Surrogate-model predictions for real and hypothetical materials (not simulated directly)

[ML-r2SCAN+rVV10] Ba₆Pd₂As [C2/m]: intraband plasma frequency = 1.63 eV
[ML-r2SCAN+rVV10 with HSE06 band edges] SrO(110)–TiAl(101) interface: n-type Schottky barrier = 0.72 eV